SrRh4As3 (space group Pnma)
functional: ML-DFT-r2SCAN
E_form: -0.74 eV/atom

Ga4Ge2O11Sn (space group P2/c, no. 13), pair of Ge_Ga and Ga_Ge antisite defects, charge: 0
functional: ML-DFT-r2SCAN
energy required to interchange two atoms on nearby lattice sites: 0.62 eV

monolayer Bi2Te3 on Pd(111)
functional: ML-r2SCAN+rVV10 with HSE06 band edges
remark: this method failed a lab check
n-SBH: -0.41 eV

cubic Y3Al5O12(110)/tetragonal ZrO2(100) heterojunction, coincidence cell 3
functional: ML-r2SCAN+rVV10 with HSE06 band edges
valence band offset of Y3Al5O12 with respect to ZrO2: -0.16 eV

amorphous Au51Ge31La10Si8 oxide
functional: ML-r2SCAN+rVV10
remark: a learned potential made the glass
elastic modulus: 57 GPa

AsBa4FeSe3 (space group P6_3/mmc, no. 194), neutral arsenic-site vacancy, As-rich
functional: ML-DFT-r2SCAN
formation energy: 3.59 eV

Br3Cl3Cs10K2O4Rb2 (space group P-1, no. 2)
functional: ML-DFT-r2SCAN
shear modulus: 6.5 GPa

ZnS(001) with an YIr overlayer
functional: ML-r2SCAN with HSE06 band edges
remark: this method failed a lab check
n-SBH: 0.81 eV

PdCoO2(01−11)/Ta(110) interface
functional: ML-r2SCAN+rVV10
remark: this method failed a lab check
interfacial cleavage energy: 4.42 J m⁻²

C49-type TiSi2(010)/Mo(110) interface
functional: ML-r2SCAN+rVV10
remark: this method failed a lab check
interfacial cleavage energy: 4.33 J m⁻²

Ba2AsScO6 (space group Fm-3m)
functional: ML-DFT-r2SCAN
static dielectric constant κ: 21.1

(331) Al2CoS4 surface (space group Fd-3m, no. 227), from the bulk band edges
functional: ML-DFT-HSE06
ionisation energy: 7.10 eV